Neural-network predictions for materials that may not exist

Ge (110) with a MgEr overlayer; ML-r2SCAN; interface energy -1.75 J/m²
diamond (111) with a PdCoO$_2$ overlayer; ML-r2SCAN; interface energy 2.12 J/m²
F-terminated diamond (110) with a HfGa$_3$ overlayer; ML-r2SCAN; interface energy -3.47 J/m²
diamond (110) with a ScPd$_3$ overlayer; ML-r2SCAN; interface energy 4.29 J/m²
Cd$_2$SeTe (110) with a K overlayer; ML-r2SCAN; interface energy -1.95 J/m²
Ge (001) with a Mg$_2$Er overlayer; ML-r2SCAN; interface energy -1.00 J/m²
GaN (0001) with an Au overlayer; ML-r2SCAN; interface energy 1.16 J/m²
AlGaAs$_2$ (001) with a Zr$_2$Rh overlayer; ML-r2SCAN; interface energy -0.17 J/m²
β-Ga$_2$O$_3$ (100) with an AuIn$_2$ overlayer; ML-r2SCAN; interface energy 1.08 J/m²
GaAs (110) with a NiB overlayer; ML-r2SCAN; interface energy 1.02 J/m²
BeTe (001) with a La$_2$Ni$_3$ overlayer; ML-r2SCAN; interface energy -1.25 J/m²
Si (110) with a PdAs$_2$ overlayer, with Te segregation; ML-r2SCAN; interface energy 0.86 J/m²
ZnO (0001) with a LaCu$_2$ overlayer; ML-r2SCAN; interface energy -3.82 J/m²
Ta3Sn on Cd2SeTe(001); ML-r2SCAN; interface energy 0.72 J/m²
Ge (111) with an YB$_{12}$ overlayer; ML-r2SCAN; interface energy 1.47 J/m²
CdSe (000$\bar{1}$) with a Rh$_2$P overlayer; ML-r2SCAN; interface energy 1.09 J/m²